{"compound": "melt-quenched amorphous gallium-germanium-tellurium (14 at.% Ga, 16 at.% Ge and 70 at.% Te)", "method": "ML-HSE06", "remark": "a learned potential made the glass", "estimated gap without tail states [eV]": 1.29}
{"compound": "amorphous Si75N25 oxide", "method": "ML-HSE06", "remark": "a learned potential made the glass", "estimated gap with tail states [eV]": 5.16}
{"compound": "melt-quenched amorphous silicon-antimony-sulfur (13 at.% Si, 16 at.% Sb and 71 at.% S)", "method": "ML-r²SCAN+D3", "remark": "a learned potential made the glass", "estimated gap without tail states [eV]": 2.03}
{"compound": "amorphous Si50Mg29La21 oxynitride with 34% N", "method": "ML-HSE06", "remark": "a learned potential made the glass", "estimated gap with tail states [eV]": 4.15}